Surrogate-model predictions

Within surrogate r²SCAN+rVV10, cubic magnesium ditelluride (100)/rhombohedral barium hexafluoronickelate(IV) (10-10) is found to have a work of separation of 0.99 J/m².
hexagonal manganese arsenide (10-10)/cubic AuZn (110) was studied in surrogate r²SCAN+rVV10, where its work of separation equals 1.42 J/m².
Fd-3m ZnGa2O4(100) on P4/nmm LaSF(001) was studied in surrogate r²SCAN+rVV10, where its work of separation equals 1.82 J/m².
tetragonal pentatantalum trisilicide (110)/cubic TiRu (110) was studied in surrogate r²SCAN+rVV10, where its work of separation equals 4.63 J/m².
Within surrogate r²SCAN+rVV10, hexagonal zirconium (0001)/trigonal Ge2As2Te5 (0001) (remark: this method failed a lab check: work of separation) is found to have a work of separation of 2.15 J/m².
Pnnm PtO2(100) on P-4m2 Si3Ge(112) [diamond structure (110)] was studied in surrogate r²SCAN+rVV10, where its work of separation equals 4.2 J/m².
Within surrogate r²SCAN+rVV10, cubic Laves phase HfMo2 (100)/orthorhombic cobalt sulfarsenide (100) (remark: this method failed a lab check: work of separation) is found to have a work of separation of 4.12 J/m².
Within surrogate r²SCAN+rVV10, cubic aluminum arsenide (110)/cubic barium zirconate (100) is found to have a work of separation of 1.15 J/m².
Within surrogate r²SCAN+rVV10, D88 pentatitanium trisilicide (0001)/cubic argon (111) (remark: this method failed a lab check: work of separation) is found to have a work of separation of 0.24 J/m².
Within surrogate r²SCAN+rVV10, Fm-3m Pb(100) on F-43m BeS(110) (remark: this method failed a lab check: work of separation) is found to have a work of separation of 0.36 J/m².
cubic LaNi2 (100)/cubic Ta3Al2C (100) was studied in surrogate r²SCAN+rVV10, where its work of separation equals 3.76 J/m².
tetragonal Hf2Ge (101)/rhombohedral thorium(IV) nitride (0001) was studied in surrogate r²SCAN+rVV10 (remark: this method failed a lab check: work of separation), where its work of separation equals 2.23 J/m².
cubic actinium dihydride (110)/cubic iridium (100) was studied in surrogate r²SCAN+rVV10, where its work of separation equals 2.55 J/m².
Within surrogate r²SCAN+rVV10, rhombohedral nickel carbide (11-23)/bct indium (110) is found to have a work of separation of 2.58 J/m².
Hf(0001) on Si2N2O(010) (sinoite structure) was studied in surrogate r²SCAN+rVV10 (remark: this method failed its lab check), where its work of separation equals 3.02 J/m².
face-centered cubic palladium (110)/orthorhombic yttrium orthoferrite (100) was studied in surrogate r²SCAN+rVV10 (remark: this method failed a lab check: work of separation), where its work of separation equals 1.95 J/m².
rutile-type iridium oxide (110)/cubic ScNiBi (100) was studied in surrogate r²SCAN+rVV10 (remark: this method failed a lab check: work of separation), where its work of separation equals 3.11 J/m².
Within surrogate r²SCAN+rVV10, tetragonal Hf2Ge (101)/cubic TmMg (110) is found to have a work of separation of 2.52 J/m².
Within surrogate r²SCAN+rVV10, hexagonal cobalt (0001)/cubic lithium selenide (110) (remark: this method failed a lab check: work of separation) is found to have a work of separation of 1.16 J/m².
Within surrogate r²SCAN+rVV10, Fm-3m Ag(100) on F-43m ZnSe(110) (remark: this method failed a lab check: work of separation) is found to have a work of separation of 0.78 J/m².
tetragonal niobium phosphide (103)/hexagonal tungsten carbide (10-10) was studied in surrogate r²SCAN+rVV10, where its work of separation equals 2.82 J/m².
P63mc MoN(10-10) on P63/mmc AuSn(10-10) was studied in surrogate r²SCAN+rVV10, where its work of separation equals 1.57 J/m².
tetragonal tin (100)/cubic TiRu (110) was studied in surrogate r²SCAN+rVV10, where its work of separation equals 2.96 J/m².
hexagonal manganese telluride (10-10)/tetragonal barium titanate (100) was studied in surrogate r²SCAN+rVV10, where its work of separation equals 0.49 J/m².